BaMgF₄ (010) [Cmc2₁] covered by RbHoS₂ (101̄4) [R3̄m] / ML-r2SCAN+rVV10 with HSE06 band edges (remark: 4f levels left out) / valence offset (film less substrate) 5.26 eV
CsPbBr₃ (100) [Pm3̄m] covered by CaTe (100) [Fm3̄m] / ML-r2SCAN+rVV10 with HSE06 band edges / valence offset (film less substrate) 0.50 eV
RbErO₂ (0001) [R3̄m] covered by CsF (110) [Fm3̄m] / ML-r2SCAN+rVV10 with HSE06 band edges (remark: 4f levels left out) / valence offset (film less substrate) -3.87 eV
ZnO (101̄0) [P6₃mc] covered by CsAuCl₃ (001) [I4/mmm] / ML-r2SCAN+rVV10 with HSE06 band edges / valence offset (film less substrate) 0.62 eV
CuInS₂ (110) [I4̄2d] covered by BaO (100) [Fm3̄m] / ML-r2SCAN+rVV10 with HSE06 band edges / valence offset (film less substrate) -0.91 eV
Pmc21 AlGaN2(010) [wurtzite (10-10)] on Pnnm InS(010), fit 2 / ML-r2SCAN+rVV10 with HSE06 band edges / valence offset (film less substrate) -1.48 eV
CuInSe₂ (110) [I4̄2d] covered by Li₂O (111) [Fm3̄m] / ML-r2SCAN+rVV10 with HSE06 band edges / valence offset (film less substrate) -1.36 eV
ZnAs₂ (010) [P2₁/c] covered by BaTe (100) [Fm3̄m] / ML-r2SCAN+rVV10 with HSE06 band edges / valence offset (film less substrate) -0.62 eV
I41/a HfGeO4(001) on P-3m1 BaMg2As2(10-11) / ML-r2SCAN+rVV10 with HSE06 band edges / valence offset (film less substrate) -4.43 eV
GaGeTe (0001) [R3̄m] covered by CaI₂ (0001) [P3̄m1] / ML-r2SCAN+rVV10 with HSE06 band edges / valence offset (film less substrate) -2.23 eV
MgSe₂ (100) [Pa3̄] covered by CaHI (001) [P4/nmm] / ML-r2SCAN+rVV10 with HSE06 band edges / valence offset (film less substrate) -0.98 eV
CaS (100) [Fm3̄m] covered by MgTe₂ (110) [Pa3̄] / ML-r2SCAN+rVV10 with HSE06 band edges / valence offset (film less substrate) 1.07 eV
Fm-3m PbSe(100) on P-31m CaSb2O6(10-12) / ML-r2SCAN+rVV10 with HSE06 band edges / valence offset (film less substrate) 3.66 eV
AlAs (100) [F4̄3m] covered by SmSF (001) [P4/nmm] / ML-r2SCAN+rVV10 with HSE06 band edges (remark: 4f levels left out) / valence offset (film less substrate) -1.97 eV
I-42m Cu2ZnSiTe4(001) on R-3m Ba3V2O8(0001) / ML-r2SCAN+rVV10 with HSE06 band edges / valence offset (film less substrate) 2.77 eV
InGaP₂ (112) [P4̄m2] [zincblende (110)] covered by In₂O₃ (110) [Ia3̄] / ML-r2SCAN+rVV10 with HSE06 band edges / valence offset (film less substrate) -2.31 eV
GaN (112̄0) [P6₃mc] covered by Bi₂TeO₆ (010) [Cmce] / ML-r2SCAN+rVV10 with HSE06 band edges / valence offset (film less substrate) -0.74 eV
Fm-3m CaF2(111) on R-3m KLuS2(0001) / ML-r2SCAN+rVV10 with HSE06 band edges / valence offset (film less substrate) -6.96 eV
ZnSnP₂ (110) [I4̄2d] covered by SrY₂O₄ (100) [Pnma] / ML-r2SCAN+rVV10 with HSE06 band edges / valence offset (film less substrate) -1.45 eV
Fm-3m Mg2Sn(110) on F-43m CdS(110) / ML-r2SCAN+rVV10 with HSE06 band edges / valence offset (film less substrate) 2.43 eV
AgInS₂ (110) [I4̄2d] covered by InAs (110) [F4̄3m], lattice match 2 / ML-r2SCAN+rVV10 with HSE06 band edges / valence offset (film less substrate) 0.79 eV
SnO₂ (100) [P4₂/mnm] covered by BaTiO₃ (110) [P4mm], lattice match 3 / ML-r2SCAN+rVV10 with HSE06 band edges / valence offset (film less substrate) 0.60 eV
Rb₂O (110) [Fm3̄m] covered by Na₂PtO₂ (011) [Immm] / ML-r2SCAN+rVV10 with HSE06 band edges / valence offset (film less substrate) -0.08 eV
Si₃N₄ (112̄0) [P6₃/m] covered by AuI (001) [P4₂/ncm] / ML-r2SCAN+rVV10 with HSE06 band edges / valence offset (film less substrate) 1.62 eV
CaH₂ (001) [Pnma] covered by Sr₃V₂O₈ (011̄2) [R3̄m] / ML-r2SCAN+rVV10 with HSE06 band edges / valence offset (film less substrate) -2.22 eV
InGaN₂ (110) [Pmc2₁] [wurtzite (10-10)] covered by ZnGeN₂ (100) [Pna2₁] / ML-r2SCAN+rVV10 with HSE06 band edges / valence offset (film less substrate) -0.18 eV
NaTmS₂ (101̄4) [R3̄m] covered by PbSe (100) [Fm3̄m] / ML-r2SCAN+rVV10 with HSE06 band edges (remark: 4f levels left out) / valence offset (film less substrate) 1.50 eV
BaSrTi₂O₆ (110) [I4mm] [perovskite (100)] covered by CuAlS₂ (110) [I4̄2d] / ML-r2SCAN+rVV10 with HSE06 band edges / valence offset (film less substrate) 2.18 eV
SrTiO₃ (110) [Pm3̄m] covered by ZnF₂ (110) [P4₂/mnm], lattice match 4 / ML-r2SCAN+rVV10 with HSE06 band edges / valence offset (film less substrate) -2.01 eV
AlGaN₂ (010) [Pmc2₁] [wurtzite (10-10)] covered by SrSnO₃ (010) [Pnma] / ML-r2SCAN+rVV10 with HSE06 band edges / valence offset (film less substrate) -0.93 eV
Y₃Al₅O₁₂ (110) [Ia3̄d] covered by LiF (100) [Fm3̄m] / ML-r2SCAN+rVV10 with HSE06 band edges / valence offset (film less substrate) -3.01 eV
GaN (110) [F4̄3m] covered by SnS₂ (0001) [P3̄m1] / ML-r2SCAN+rVV10 with HSE06 band edges / valence offset (film less substrate) -0.85 eV